Machine-learning estimates, not calculations

HfO2 (Pca21), Cu on Hf's site next to a vacancy of O
functional: estimated HSE
binding energy of the complex for neutral pair from neutral constituents (energy released on pairing): 6.82 eV

m-zirconium dioxide, interstitial Be atom complexed with Zr-site Ag
functional: ML-estimated HSE
binding energy of the complex for Ag$_{Zr}^{-}$ + Be$_{i}^{2+}$ ⇌ (Ag$_{Zr}$-Be$_{i}$)$^{+}$ (energy released on pairing): 1.14 eV

alpha-aluminum oxide, O self-interstitial complexed with Al-site Ca
functional: ML-estimated HSE
remark: shallow levels aren't counted
acceptor level (0/-) above E$_{v}$: 1.89 eV

2H-aluminum nitride, interstitial C atom complexed with Al-site Ti
functional: estimated HSE
binding energy of the complex for Ti$_{Al}^{+}$ + C$_{i}^{0}$ ⇌ (Ti$_{Al}$-C$_{i}$)$^{+}$ (energy released on pairing): 0.9 eV

4H-SiC (P63mc), C on Si's site next to Te on Si's site
functional: ML-estimated HSE
binding energy of the complex for C$_{Si}^{0}$ + Te$_{Si}^{2+}$ ⇌ (C$_{Si}$-Te$_{Si}$)$^{2+}$ (energy released on pairing): 0.18 eV

wurtzite beryllia (P6$_{3}$mc), Y hopping between interstitial positions, +1 charge state
functional: estimated r²SCAN
migration barrier: 1.34 eV

diamond cubic silicon (Fd$\bar{3}$m), substitutional Te impurity complexed with a substitutional Hf impurity
functional: surrogate HSE
remark: shallow levels aren't counted
double donor level (2+/+) above E$_{v}$: 0.69 eV

alpha-quartz germania, Ge-site Zr complexed with Ge-site Li
functional: estimated HSE
remark: shallow levels aren't counted
double donor level (2+/+) above E$_{v}$: 0.42 eV